Estimates from a network trained on simulations for known or invented materials

ML-r²SCAN run on HfGe7O16 [#71] finished: Debye temperature θD = 717 K
ML-r²SCAN run on Cu2BiO3 [#34] finished: polaron mass for holes = 3.1 mₑ
ML-r²SCAN run on Ca3Pt7Ba2 [#166] finished: reflectivity at the dip = 44 %
ML-r²SCAN run on (10-10)-oriented CsP3O6(SeO3)2 surface [#173] finished: position of filled surface states above the valence band edge = 0.42 eV
ML-r²SCAN run on PbHfO4 [I41/a] finished: refractive index = 2.4
ML-r²SCAN run on ScCo4Cu [#65] finished: energy width ΔE of the hyperbolic window = 0.00 eV
ML-r²SCAN run on Hf2Co4Al3 [#164] finished: reflectance dip wavelength = 546 nm
ML-r²SCAN run on LaNiAl11 [#12] finished: Poisson's ratio = 0.30
ML-r²SCAN run on Sr3Sn4BiO11 [P1] finished: average sound speed v_avg = 3.2 km s⁻¹
ML-r²SCAN run on Ba2ZrPtAu6 [C2/m] finished: resistivity–mean free path product (ρλ) = 26 ×10⁻¹⁶ Ω m²
ML-r²SCAN run on Mg4Al3Cr20Ga9 [P-6m2] finished: single-crystal elastic constant C44 = 59 GPa
ML-r2SCAN+rVV10 with HSE06 band edges run on phosphoric anhydride [#59], point defect Ti(P), in the growth that favours it most (remark: further charges may be stable) finished: formation energy in the 0 charge state with the Fermi level at the valence band maximum = 2.0 eV